Estimated by a model fitted to DFT

estimated HSE06 run on monoclinic Ga2O3, K on Ga's site next to Nb on Ga's site (remark: shallow levels aren't counted) finished: 0/-1 ionization level above the VBM = 3.68 eV